Q: What does ML-DFT-r2SCAN give for triclinic KSnHF6 (No. 1)?
A: The energy of formation is -2.62 eV/atom.

Q: What does ML-DFT-r2SCAN give for TiRu2Cr2 (I4/mmm)?
A: The energy of formation is -0.17 eV/atom.

Task: estimate the ML-DFT-r2SCAN result for tetragonal Hf2Ga6Ge6OsRu (No. 119).
Answer: energy of formation -0.23 eV/atom

Q: What does ML-r2SCAN+U give for monoclinic NaCdAg2W6O19 (No. 10)?
A: The energy of formation is -1.97 eV/atom.

Q: What does ML-r2SCAN+rVV10 give for Cr3Cu2C4Se3 (Cmc21)?
A: The energy of formation is -0.15 eV/atom.

Q: What does ML-r2SCAN+rVV10 give for MnHf6Cl15 (Im-3m)?
A: The energy of formation is -1.90 eV/atom.

Task: estimate the ML-DFT-r2SCAN result for orthorhombic MnRu3Rh6 (No. 27).
Answer: energy of formation -0.06 eV/atom

Task: estimate the ML-r2SCAN+rVV10 result for hexagonal La6NiS2 (No. 189).
Answer: energy of formation -1.05 eV/atom

Q: What does ML-DFT-r2SCAN give for Ca2Cu9Au (Pmm2)?
A: The energy of formation is -0.13 eV/atom.

Task: estimate the ML-r2SCAN+rVV10 result for orthorhombic I7ClF24 (No. 63).
Answer: energy of formation -1.40 eV/atom

Task: estimate the ML-DFT-r2SCAN result for tetragonal YNiRu2C (No. 123).
Answer: energy of formation -0.25 eV/atom

Q: What does ML-DFT-r2SCAN give for monoclinic Gd2TaO5 (No. 14)?
A: The energy of formation is -3.46 eV/atom.

Task: estimate the ML-DFT-r2SCAN result for monoclinic Ba3Ga2In4 (No. 12).
Answer: energy of formation -0.56 eV/atom

Task: estimate the ML-DFT-PBEsol result for orthorhombic Ba4Al3Si (No. 25).
Answer: energy of formation -0.24 eV/atom

Q: What does ML-DFT-r2SCAN give for tetragonal LiHg2GaS4 (No. 82)?
A: The energy of formation is -0.70 eV/atom.

Task: estimate the ML-DFT-r2SCAN result for Mg3W2N6 (I4/mmm).
Answer: energy of formation -0.66 eV/atom